Estimates from a network trained on simulations (not calculations).

* orthorhombic HfGa₂SnPt₂ [Pmn2₁]: ML-r²SCAN modulus of elasticity in shear 53 GPa
* rhombohedral BS [R3̄m], P-for-S substitution (P_S): ML-DD-RSH-CAM (remark: further charges may be stable) ε(0/1−) − E_v 1.02 eV
* tetragonal BaMgNiF₆ [P4/ncc], (102) surface, from the bulk band edges: ML-HSE06 IP 8.30 eV
* Ti2V2Au2CS [P63/mmc]: ML-PBEsol modulus of elasticity in shear 69 GPa
* monoclinic Ba₂Zr₃Mo₂O₁₀ [C2/m]: ML-r²SCAN static dielectric constant 23.6
* trigonal HfEu₄C₄ [P3̄m1], (0001) surface: ML-r²SCAN E_vac − E_F 2.77 eV
* cubic Zn₁₃Be₁₆ [I4̄3m]: ML-r²SCAN free-carrier plasma frequency 4.61 eV
* orthorhombic CdOsO₃ [Amm2], (110) surface: ML-r²SCAN E_vac − E_F 4.90 eV